Estimates, from a fitted model

# ML-estimated band-gap energy [eV]; ML-estimated highest phonon frequency [cm⁻¹]
LaRhSe$_2$O | 0.78, 478
B$_{12}$Ge | 1.9, 1093
BrC | 3.6, 1342
Cd$_{0.92}$Zn$_{0.08}$Te | 1.6, 166
HfMgN$_2$ (space group Pna2$_1$, no. 33) | 3.0, 673
RbHgBr$_3$ | 3.0, 194
BaSc$_6$Cu$_2$SnSe$_{13}$ | 1.1, 296
Li2SiAl2S6 | 4.4, 584
V$_3$Na$_3$Bi$_2$O$_{12}$ | 2.6, 887
Pb$_{0.79}$Ge$_{0.21}$Se | 0.31, 78.5
KNdZnS3 | 3.1, 328
Lu$_{0.96}$Gd$_{0.04}$VO$_4$ | 3.8, 898
Cd$_{0.85}$Hg$_{0.15}$Te | 0.9, 159
RuS1.881O0.019 | 1.4, 462
BaCu$_2$Ge$_{0.12}$Sn$_{0.88}$Se$_4$ | 1.6, 262
K$_2$GeTeBr$_6$ | 1.9, 245
Pr$_3$Si$_2$S$_{7.4}$Se$_{0.6}$I | 2.7, 573
strontium zinc niobate | 3.8, 823
AgFe$_{0.99}$Pt$_{0.01}$Se$_2$ | 0.27, 252
GaSb$_{0.9}$S$_{0.1}$ (space group F-43m, no. 216) | 0.67, 299
Cs2KGdBr6 | 4.8, 187
AgZnPO$_3$ | 3.6, 1012
K$_2$MnS$_3$ | 1.6, 439
Ag$_3$Nb$_2$AsS$_{11}$ | 1.6, 501